Estimated by a model fitted to DFT

surrogate HSE06 predicts that a La atom occupying a Zr site beside Be substituting for Zr in HfZrO4 (space group Pc) (an ordered alloy) (remark: shallow levels aren't counted) has a ε(-1/-3) referenced to the valence band edge of 1.88 eV.